All results below come from a machine-learned surrogate that estimates what the named method would give; none is a calculation or measurement. Some random noise has been added.

The ML-predicted r2SCAN functional places the segregation energy for one Si atom in place of a host Ge atom at an interface site in the W (bcc)/Ge(110) stack (remark: an idealized interface) at 0.1 eV.
ML-predicted r2SCAN bulk-to-interface transfer energy (dopant energy at the best interface site minus that in the semiconductor) for Be substituting for Si at the SiGe(110) face beneath a layer of CoSi (remark: an idealized interface): about -1.4 eV.
Result for an interface between Ni3Sn4 and Si(111) containing the P-on-Si substitution (remark: an idealized interface), ML-predicted r2SCAN level, segregation energy: -0.4 eV.
Using ML-predicted r2SCAN, we find that the interfacial segregation energy for a single Li interstitial at the interface that SiGe(110) forms with TaSi2 (remark: an idealized interface) is -1.1 eV.
Evaluating the segregation energy per atom (most stable interface position minus a position inside the semiconductor) for an extra B atom between lattice sites in the interfacial region of W/Si(111) (remark: an idealized interface) with ML-predicted r2SCAN gives -4.5 eV.
ML-predicted r2SCAN predicts the segregation energy per atom (most stable interface position minus a position inside the semiconductor) for Te at a site normally held by Ge at the interface of amorphous La2O3 on Ge(001) (remark: an idealized interface; a learned potential made the glass) to be about -1.4 eV.
For a substitutional N atom at an interface site in the ErBi/Si(110) stack (remark: an idealized interface), ML-predicted r2SCAN gives the interfacial dopant segregation energy as -2.88 eV.
